In place of calculations or measurements, all entries below give a machine-learned model's estimate of what the named method would yield. Some random noise has been added.

The value we adopt for the ML-predicted HSE06 binding energy Eb for neutral defects (energy released on pairing) of the Sc–vacancy complex (ScY–VY) in cubic yttrium oxide (Ia-3) is about -0.6 eV.
If you need the Eb (neutral pair from neutral constituents, energy cost of separating the pair) for the complex formed by substitutional Si on the B site and a vanadium interstitial in cubic boron arsenide, ML-predicted HSE06 gives 0.37 eV.
The ML-predicted HSE06 number for the association energy for neutral pair from neutral constituents (isolated defects minus complex) of the arsenic–cobalt complex (As(O)–Co(i)) in cuprite dicopper oxide is 1.7 eV.
Based on ML-predicted HSE06, the complex binding energy (neutral pair from neutral constituents, energy cost of separating the pair) for Pd<sub>i</sub>–Ru<sub>i</sub> in GaN is estimated at about 2.21 eV.
The ML-predicted HSE06 result for the E_b for neutral pair from neutral constituents (energy released on pairing) of Li on In's site next to interstitial Sc in CuAu-I ordered InGaAs2 (P-4m2, an ordered alloy) is 2.2 eV.
Entry for Sb on O's site next to interstitial Ta in theta-Al2O3 (C2/m): ML-predicted HSE06 binding energy (positive if they attract) (between neutral defects) = about 4.5 eV.
For Ga on Y's site next to Zr on Y's site in cubic Y2O3 (Ia-3), the ML-predicted HSE06 E_bind (neutral defects, positive if bound) is 0.6 eV.
For bromine incorporated on the arsenic sublattice adjacent to boron incorporated on the aluminum sublattice in AlAs (aluminium arsenide), the binding energy (positive if they attract) (between neutral defects) at the ML-predicted HSE06 level of theory is 0.9 eV.
Question: For zinc at an interstitial site paired with beryllium replacing gallium in gallium antimonide, what is the complex binding energy (positive means attraction) for neutral defects in ML-predicted HSE06? Answer: 1.18 eV.
The association energy (neutral pair from neutral constituents, energy cost of separating the pair) obtained with ML-predicted HSE06 for the C–Ni complex (C_{As}–Ni_{i}) in AlAs is about 2.1 eV.
Evaluating the binding energy of the complex (positive if bound) for neutral defects for a C–Al defect pair (Cᵢ–Al_Ge) in rutile germanium(IV) oxide (P4₂/mnm) with ML-predicted HSE06 gives about 1.4 eV.
For reference, the ML-predicted HSE06 pairing energy for neutral pair from neutral constituents (energy cost of separating the pair) for the vacancy-Ru pair (V_In–Ru_In) in zinc blende InP is 0.34 eV.
